ML-r²SCAN predicts that Ru$_3$Fe$_7$TiZr (No. 162) has a bulk over shear modulus of 2.5. ML-r²SCAN predicts that InPt$_8$ (No. 139) has a bulk over shear modulus of 3.8. ML-r²SCAN predicts that Sn$_3$Ir$_2$NiTiHf$_2$ (No. 38) has a bulk over shear modulus of 2.2. ML-r²SCAN predicts that Fe$_3$Sc$_2$ (No. 139) has a bulk over shear modulus of 2.6. ML-r²SCAN gives CoPdHfV (No. 119) a bulk over shear modulus of 2.6. ML-r²SCAN gives Pd$_2$CoTa (No. 38) a bulk over shear modulus of 2.3. ML-r2SCAN+rVV10 predicts that Li6SiSe5 (C2/m) has a bulk over shear modulus of 1.6. ML-r²SCAN gives Co$_3$PuDyB$_4$ (No. 191) a bulk over shear modulus of 1.5. ML-r²SCAN predicts that Ni$_3$Mn$_2$Ge (No. 166) has a bulk over shear modulus of 1.7. ML-r²SCAN gives Li2MnPt9 (Cm) a bulk over shear modulus of 2.5. ML-r²SCAN gives Ru$_5$CrY$_2$Si$_2$ (No. 127) a bulk over shear modulus of 2.1. ML-r2SCAN+rVV10 predicts that Sr$_3$As (No. 166) has a bulk over shear modulus of 2.1.